monoclinic Ga5H12N2Sc (C2/c, #15) by ML-hybrid DFT (HSE06) -> estimated least direct gap 4.39 eV